At the ML-r2SCAN level, the (0 3 1) Y6TeS2O9 surface (Pmmn, no. 59) (from the bulk band edges) shows an ionization potential of 4.7 eV.

At the ML-r2SCAN with HSE06's shift level, InAsSe glass (atomic ratio In:As:Se = 6:49:45) (remark: a learned potential made the glass; this method failed a lab check) shows a predicted E_g (Tauc) of 1.3 eV.

According to ML-r2SCAN+rVV10, the HfN(100)/1L α-In2Se3 (octahedral In down) junction has an unrelaxed interfacial cleavage energy of 2.5 J/m2.

At the ML-r2SCAN level, PbLa3O2 (lead lanthanum oxide) (I4/mmm, no. 139) shows a bulk modulus B of 80 GPa.

At the ML-r2SCAN level, the (0 0 1) intermetallic Ag3AuCd surface (Cm, no. 8) shows a specific surface energy of 0.9 J/m2.

According to ML-r2SCAN+rVV10 with HSE06 band edges, a substitutional Ge impurity at the Se site (Ge_Se) in Rb2Se2 (rubidium selenide) (P-62m, no. 189) (remark: further charges may be stable) has an acceptor ionization energy (0/-) of 1.8 eV.

At the ML-r2SCAN+rVV10 with HSE06 band edges level, a cubic Ca3BiN(110)/trigonal BaMg2Sb2(0001) stack, coincidence cell 2 shows a valence band offset (Ca3BiN relative to BaMg2Sb2) of 0.8 eV.

At the ML model of a dielectric-dependent hybrid + spin-orbit coupling level, CaZrxHf1−xO3 (x = 0.75)/KTaO3 (substrate: KTaO3(001)) (remark: this method failed a lab check) shows a valence band offset (CaZr0.75Hf0.25O3 relative to KTaO3) of -0.2 eV.

At the ML model of the study of a defect (r2SCAN+rVV10, against HSE06's band edges, with one trapped carrier's self-interaction removed) level, interstitial Ta in RbNaAgSeCl (P-1) (remark: further charges may be stable) shows a mid-gap defect formation energy in the most favourable chemical-potential limit of 5.1 eV.

According to ML-r2SCAN, Al2SbP (I-42d) (temperature: 300) has a Tr(κ_L)/3 of the isotopically pure material at 300 K (BTE, r2SCAN functional) of 35 W/mK.

At the ML-r2SCAN level, intermetallic Ce2Rh2In (Cmmm, no. 65) shows a bulk modulus B of 84 GPa.

At the ML-r2SCAN+rVV10 with HSE06 band edges level, Fd-3m ZnAl2O4(110) on Cmce LaOS(201) shows a valence band offset (ZnAl2O4 relative to LaOS) of -2.9 eV.